| Formula | Symmetry | System | Functional | Remark | Result |
|---|---|---|---|---|---|
| Nb3Ir/InGaP2(110) stack | - | - | ML-DFT (r2SCAN) | - | interface energy per unit area 0.60 J m⁻² |
| Ba7CaLa4S12 | Cmcm, no. 63 | - | ML-r²SCAN+rVV10 | - | ħω_p 2.64 eV |
| Dy(10-11)/Bi3Se4(0001) interface | - | - | ML-r²SCAN+rVV10 | this method failed a lab check | work per unit area to separate the interface into two free surfaces 3.28 J m⁻² |
| HfZnP2 | P3m1, no. 156 | - | ML-hybrid DFT (HSE06) | - | predicted electronic band gap 0.17 eV |
| Ag(Sr) alloy at 900 K | - | - | ML-DFT (r2SCAN) | - | Gibbs free energy of grain boundary segregation -0.83 eV |
| BaY2Si2O7F2 | P-1, no. 2 | H_i, in the growth regime where the defect forms most readily | ML-r²SCAN with HSE06 band edges | further charges may be stable | defect formation enthalpy with the Fermi energy at midgap 1.44 eV |
| bilayer CrO(OH)2 | - | - | ML-r²SCAN+rVV10 | this method failed a lab check | energy per unit area required to separate the layers 0.870 J m⁻² |
| CuS(0001) contact to BaAl2O4(0001) | - | - | ML-r²SCAN+rVV10 with HSE06 band edges | this method failed a lab check | Φ_Bn 2.28 eV |
| PdIn2S4 | Cccm, no. 66 | - | ML-r²SCAN+rVV10 | - | heat of formation -0.58 eV atom⁻¹ |
| Sr2Lu8Hf3O18 | C2/m, no. 12 | - | ML-r²SCAN+rVV10 | - | effective mass of a hole (m*_h) 1.67 m_e |
| TlBiTe2(10-14)/As2Te3(100) heterostructure | - | - | ML-r²SCAN+rVV10 with HSE06 band edges | - | valence-band offset (TlBiTe2 minus As2Te3) 0.26 eV |
| Mg3Zn2In | Cmmm | In and Zn on each other's sites, charge: 0 | ML-DFT (r2SCAN) | - | formation energy of a close antisite pair -0.04 eV |